The following values are all machine-learning estimates of the named functional's results, rather than calculations or measurements. Some random noise has been added.

The estimated r2SCAN+rVV10 number for the relaxed work of separation (cost per unit area of detaching the film, with the impurity on the more favourable face) of the interface between Au (001) and NaCl (110) containing 9.1 atoms/nm² of Mn (remark: this method failed a lab check: a work of adhesion's change between two substrates) is about 0.8 J/m2.
According to estimated r2SCAN+rVV10, the relaxed work of separation (impurity left on the energetically preferred surface) for a film of W (110) on β-gallia-type Ga₂O₃ (100) with Mn at an areal density of 7.1 nm^-2 at the interface (remark: this method failed a lab check: a work of adhesion's change between two substrates) equals about 2.0 J/m2.
Entry for Sn (100) in contact with TaC (001) across an interface containing 0.92 ML of S (remark: not checked against measurements): estimated DFT-r2SCAN work of separation (relaxed, with the impurity staying on whichever surface gives the lower energy) = about 0.4 J/m2.
[estimated DFT-r2SCAN] The separation energy per unit area (after relaxation, impurity kept on the side that minimizes the energy) for Cd (0001) on Al-terminated AlB₂ (0001) with a sheet density of 1.1e15 H atoms per cm² where the two meet (remark: not checked against measurements) is 0.6 J/m2.
Turning to Pb (001)/NiSi (011) with an amount of C equivalent to 0.56 ML between film and substrate (remark: not checked against measurements), the estimated DFT-r2SCAN relaxed work of separation (impurity left on the energetically preferred surface) amounts to 0.91 J/m2.
Based on estimated DFT-r2SCAN, the work of separation (relaxed separated slabs minus the joined interface, per unit area, with the impurity on its preferred side) for ZnF₂ (110) coated with Fe (110), with O at 1/4 monolayer coverage at the boundary (remark: not checked against measurements) is estimated at 0.59 J/m2.
Within estimated DFT-r2SCAN, the work of separation (relaxed, with the impurity staying on whichever surface gives the lower energy) for the V (110)-on-Y₂O₃ (110) interface carrying 3.8 atoms of N per square nanometre (remark: not checked against measurements) comes to about 1.5 J/m2.
We consider a layer of Mo (110) on a substrate of Ru-terminated RuSi (111) with Cr at an areal density of 5.1 nm^-2 sandwiched between them (remark: not checked against measurements), for which the estimated DFT-r2SCAN relaxed film-substrate work of separation is 4.4 J/m2.
We consider Cu (111) on SrF₂ (110) with 11.7 atoms/nm² of Zr where the two meet (remark: not checked against measurements), for which the estimated DFT-r2SCAN relaxed work of separation (cost per unit area of detaching the film, with the impurity on the more favourable face) is 1.1 J/m2.
For Pd (111) on KTaO₃ (110) with 5.9e14 O atoms per square centimetre between them (remark: this method failed a lab check: a work of adhesion's change between two substrates), we find the estimated r2SCAN+rVV10 relaxed film-substrate work of separation to be 1.3 J/m2.
Applied to the In (101)/BaWO₄ (001) boundary decorated with Si at an areal density of 3.2 nm^-2 (remark: not checked against measurements), estimated DFT-r2SCAN gives the relaxed separation work (lower of the values for leaving the impurity on the film or on the substrate) as 0.1 J/m2.
